Estimates for ideal, clean interfaces

ML-estimated r2SCAN+rVV10 gives Fm-3m NiSi2(110) on Pm-3m VTc(110) a work of separation (WoS) of 4.27 J/m^2.
ML-estimated r2SCAN+rVV10 predicts that the Ca(001)–La₂SiO₅(1̄01) interface (remark: this method failed a lab check: a work of adhesion's change between two substrates) has an interfacial cleavage energy of 0.91 J/m^2.
ML-estimated r2SCAN+rVV10 predicts that Fddd TiGe₂(010) on top of F4̄3m ZnTe(110) (remark: this method failed a lab check: work of separation) has a work of separation (WoS) of 0.75 J/m^2.
ML-estimated r2SCAN+rVV10 predicts that Pnma Ru₂Si(001) on top of I4/mcm Co₂B(101) has a work of separation (WoS) of 4.12 J/m^2.
ML-estimated r2SCAN+rVV10 gives P6/mmm TaB₂(101̄1) on top of Cmcm TiSi₂(021) a work of separation (WoS) of 2.45 J/m^2.
ML-estimated r2SCAN+rVV10 gives the TiAl(101)–K-terminated KMgF₃(001) interface (remark: this method failed a lab check: a work of adhesion's change between two substrates) an interfacial cleavage energy of 0.36 J/m^2.
ML-estimated r2SCAN+rVV10 predicts that P6̄2m Pd₂Ge(101̄0) on top of Cmc2₁ Ge₂ON₂(110) (remark: this method failed a lab check: work of separation) has a work of separation (WoS) of 1.77 J/m^2.
ML-estimated r2SCAN+rVV10 predicts that P-3m1 HfTe2(0001) on Fm-3m K2Pt(111) (remark: this method failed a lab check: work of separation) has a work of separation (WoS) of 0.41 J/m^2.
ML-estimated r2SCAN+rVV10 gives C2/m Nb₂Se(001) on top of Pm3̄m FeCo(110) a work of separation (WoS) of 2.36 J/m^2.
ML-estimated r2SCAN+rVV10 gives C2/m Pt₃Si(101̄) on top of P2₁3 ZrOS(110) (remark: this method failed a lab check: work of separation) a work of separation (WoS) of 1.63 J/m^2.
ML-estimated r2SCAN+rVV10 gives Fdd2 Y₃Ge₅(011) on top of Fm3̄m NaCl(100) (remark: this method failed a lab check: work of separation) a work of separation (WoS) of 0.56 J/m^2.
ML-estimated r2SCAN+rVV10 gives P6₃/mmc Zn(0001) on top of P3₁21 Se(101̄0) (remark: this method failed a lab check: work of separation) a work of separation (WoS) of 0.55 J/m^2.
ML-estimated r2SCAN+rVV10 gives P6₃/mmc Nb₂AlC(0001) on top of Fd3̄m SrPd₂(100) a work of separation (WoS) of 3.36 J/m^2.
ML-estimated r2SCAN+rVV10 gives P3̄m1 Cs₂PtC₂(101̄0) on top of Pnma NdRhO₃(001) a work of separation (WoS) of 0.74 J/m^2.
ML-estimated r2SCAN+rVV10 gives Pm-3m LaSn3(110) on Im-3m W(100) a work of separation (WoS) of 3.3 J/m^2.
ML-estimated r2SCAN+rVV10 gives I4̄ Ni₃P(100) on top of I4/mmm In(101) a work of separation (WoS) of 2.46 J/m^2.
ML-estimated r2SCAN+rVV10 predicts that Cmcm CaAg(111) on top of I4/mmm ZrH₂(101) has a work of separation (WoS) of 1.32 J/m^2.
ML-estimated r2SCAN+rVV10 gives Fm3̄m Rh(100) on top of Pm3̄m LaPb₃(100) a work of separation (WoS) of 3.39 J/m^2.
ML-estimated r2SCAN+rVV10 gives P6/mmm AlB2(10-11) on P6/mmm SrPd5(10-10) a work of separation (WoS) of 3.61 J/m^2.
ML-estimated r2SCAN+rVV10 gives the Co(0001)–Ga-terminated Ti₂GaC(0001) interface (remark: this method has passed no lab check, and failed one on pairs that react) an interfacial cleavage energy of 3.87 J/m^2.
ML-estimated r2SCAN+rVV10 gives Fm-3m ScAs(100) on C2/m Hf2Te(001) a work of separation (WoS) of 1.18 J/m^2.
ML-estimated r2SCAN+rVV10 predicts that I4/mcm Ni₂B(101) on top of P6̄2m Pd₂Si(0001) has a work of separation (WoS) of 3.68 J/m^2.
ML-estimated r2SCAN+rVV10 gives P4/mmm FePd(001) on top of I4̄2d CuInS₂(101) (remark: this method failed a lab check: work of separation) a work of separation (WoS) of 2.39 J/m^2.
ML-estimated r2SCAN+rVV10 gives P6₃/mmc Mo₂GaC(101̄2) on top of P3̄m1 SnS₂(0001) (remark: this method failed a lab check: work of separation) a work of separation (WoS) of 1.42 J/m^2.
ML-estimated r2SCAN+rVV10 gives P6/mmm YSi₂(112̄0) on top of P2₁/m Ir₄Si₅(001) a work of separation (WoS) of 2.32 J/m^2.
ML-estimated r2SCAN+rVV10 gives the Zr(0001)–RhSi(110) interface (remark: this method has passed no lab check, and failed one on pairs that react) an interfacial cleavage energy of 3.96 J/m^2.
ML-estimated r2SCAN+rVV10 gives Pm3̄m FeNi₃(110) on top of Fm3̄m PbSe(110) (remark: this method failed a lab check: work of separation) a work of separation (WoS) of 1.79 J/m^2.
ML-estimated r2SCAN+rVV10 gives P21/m ZrTe3(001) on I-4 Zr3Te(110) a work of separation (WoS) of 2.51 J/m^2.
ML-estimated r2SCAN+rVV10 gives the Cu₃Au(111)–ZrN(001) interface (remark: this method has passed no lab check, and failed one on pairs that react) an interfacial cleavage energy of 2.3 J/m^2.
ML-estimated r2SCAN+rVV10 predicts that Pnma HfSi(110) on top of Fd3̄m YIr₂(100) has a work of separation (WoS) of 3.87 J/m^2.
ML-estimated r2SCAN+rVV10 gives Im3̄m Cs(100) on top of P4₂/mnm RuO₂(110) a work of separation (WoS) of 1.79 J/m^2.
ML-estimated r2SCAN+rVV10 predicts that P4/mbm Ta3B2(100) on I4/mcm Zr2Ni(101) has a work of separation (WoS) of 4.55 J/m^2.